ML estimates for possibly hypothetical materials (not calculations).

With ML-r2SCAN+rVV10, we obtain for monolayer WSi2N4 on Pd(100) a unrelaxed work of separation of 0.7 J/m².
With ML-DFT (r2SCAN), we obtain for Rb2FeP2O6 [C2/m, #12] an energy of formation of -2.2 eV per atom.
Calculations on Ca2Ga2S5 [P-3m1, #164] (calculated at 300 K) with ML-r2SCAN+rVV10 yield an isotopically pure lattice thermal conductivity of 10 W/(m K).
With ML-r2SCAN+U+rVV10, we obtain for CoH2Br2 [C2/m, #12] a hole mass of 2.3 m_e.
Calculations on the AuIn2(111)–1L SnS interface with ML-r2SCAN+rVV10 with HSE06 band edges (remark: this method failed a lab check) yield an electron barrier of 0.8 eV.
Calculations on a neutral missing Se atom in Ag2Se2O7 [C2/c, #15] (Se-rich chemical potentials) with ML-DFT (r2SCAN) yield a defect formation energy of 4.0 eV.
Calculations on Si and Al on each other's sites in Al2Si2O7 [C2/m] (charge: 0) with ML-DFT (r2SCAN) yield an energy to exchange two nearby atoms of 2.4 eV.
With ML-DFT (r2SCAN), we obtain for AgGeTaO5 [C2/c, #15] a mean electron mass of 0.6 electron masses.
Calculations on K2Li2SeS [P4mm, #99] with ML-DD-RSH-CAM with spin-orbit coupling yield a predicted band gap of 4.9 eV.
With ML-r2SCAN+rVV10, we obtain for CdH32C36 [P21/c, #14] a predicted band gap of 3.0 eV.
With ML-hybrid DFT (HSE06), we obtain for MnFe2Br8 [C2/m, #12] a predicted band gap of 2.4 eV.
With ML-r2SCAN+rVV10, we obtain for R-3m SrZrN2(10-14) on Pca21 ZrO2(110) (remark: this method failed a lab check) a work of separation of 1.9 J/m².
Calculations on RhIn7Ga8Sb16 [I-42m, #121] with ML-r2SCAN+rVV10 yield an energy of formation of -0.1 eV per atom.
With an ML model of a dielectric-dependent hybrid with spin–orbit coupling, we obtain for a La0.5Y0.5Al0.75In0.25O3/AgNb0.5Ta0.5O3 heterostructure, (001) orientation, at the in-plane lattice constant of Ba0.5Sr0.5TiO3 (remark: this method failed a lab check) an electron barrier from the first layer into the second of -3.1 eV.
With ML-DFT (r2SCAN), we obtain for Ag3P2O7 [Imma] a hole mass of 2.8 m_e.
With ML-hybrid DFT (HSE06), we obtain for LaHo8Sc4B3As16 [P-3m1, #164] (remark: 4f levels left out) a predicted band gap of 0.0 eV.
Calculations on the Si(001)–Ta2Se interface, with Bi segregation with ML-DFT (r2SCAN) yield an interface energy of 0.7 J/m².
Calculations on amorphous SiO2/HfO2 with an oxide layer of 75% Mg and 25% Ho with ML-DFT (r2SCAN) (remark: a learned potential made the glass; this method failed a lab check; the HfO2 is largely crystalline) yield a threshold shift of -0.34 V.
Calculations on the ZrSiTe–1L SnSe interface with ML-r2SCAN+rVV10 with HSE06 band edges (remark: this method failed a lab check) yield an electron barrier of 1.4 eV.
With ML-DFT (r2SCAN), we obtain for a neutral missing O atom in Sr3WO6 [R-3, #148] (O-rich chemical potentials) a defect formation energy of 6.2 eV.
With ML-hybrid DFT (HSE06), we obtain for Ge incorporated on the Al sublattice in Sr3Al2As4 [C2/c, #15] (remark: further charges may be stable) a transition level above valence band (0/-1) of 1.3 eV.
Calculations on non-crystalline CuSi (atomic ratio Cu:Si = 67:33) with ML-DFT (r2SCAN) (remark: a learned potential made the glass; the modulus is about 15% above a fully relaxed glass's) yield a Young's modulus of 104 GPa.
Calculations on the (111) surface of Pd3Au2 [Cmmm] with ML-DFT (r2SCAN) yield a work function of 5.2 eV.
With ML-r2SCAN with HSE06 band edges, we obtain for Ru on P's site in MgGeP2 [I-42d] (in the growth that favours it most) (remark: further charges may be stable) a formation energy with Fermi level in mid gap of 3.4 eV.